Estimates, from a fitted model

Columns: ML-estimated volume per atom [Å³]; ML-estimated melting point [kelvin]
K₄CdW₃O₁₂, 16.81 1190
LiTeHf₁₂N₄, 17.05 2413
Y₂SeO₂, 17.14 2341
GaPd₃Cl, 16.60 1032
RbNdTa2O7, 14.86 1923
Si₂Ru₄P₆O₂₅, 11.76 1217
Ag₃AlP₂, 17.74 1113
CeAgSn, 25.7 1419